Crystal	Symmetry	Case	Method	Frequency below which heat is carried (90%) [cm-1]
DySBr	Pmmn	T = 300 K	ML-r²SCAN+rVV10	162
Ba3Ra2Lu2Sc3S10F5	P4/mmm	T = 300 K	ML-r2SCAN	217
AlGa4Cu3Ag2Se10	Cc	T = 300 K	ML-r2SCAN	67.6
SeS2	R3m	at 300 K	ML-r²SCAN+rVV10	134
Ca7SiRuO13	Pmmm	T = 300 K	ML-r²SCAN+rVV10	257
LiCo2Te2As2O10	I-4m2	T = 300 K	ML-r²SCAN+U	154
HoScN2	R-3m	T = 300 K	ML-r2SCAN	291
Cu2InAlSe4	I-4	T = 300 K	ML-r2SCAN	57.1
MgZnSe2	Pmc21	T = 300 K	ML-r2SCAN	99
Al2SnSe	I-42d	T = 300 K	ML-r2SCAN	88
CsKO	R3m	at 300 K	ML-r2SCAN	153
BaTlOF	Cmme	T = 300 K	ML-r2SCAN	183
C9H25NOPbSi2	P-1	T = 300 K	ML-r2SCAN	112
ScCoTe	F-43m	T = 300 K	ML-r2SCAN	171
AlPSe	C2/m	at 300 K	ML-r²SCAN+rVV10	158
CsLaZnS3	C2/m	T = 300 K	ML-r²SCAN+rVV10	109